Machine-learning estimates, not calculations

Task: estimate the estimated r2SCAN+rVV10 result for Li3Sb(100) (Fm-3m) deposited on CeO2(110) (Fm-3m).
Answer: ideal work of separation 1.81 J m⁻²

Task: estimate the estimated r2SCAN+rVV10 result for VN(100) (Fm-3m) deposited on CrB(111) (Cmcm).
Answer: ideal work of separation 2.09 J m⁻²